At the ML-r²SCAN level, scheelite-type KIO₄ (at 300 K) shows an isotopically pure lattice thermal conductivity of 1.2 W/(m K).